compound	space group	method	remark	predicted VBM–CBM gap [eV]
Li2MgZrO4	I-42m	ML-GW (G0W0@r2SCAN)	-	6.80
Pr5C2Br8	P31c	ML-HSE06	4f levels left out	0.34
NiCrHfS4	Imma	ML-HSE06	-	0.24
Y2Zr2O5Se2	I4/mmm	ML-HSE06	-	2.65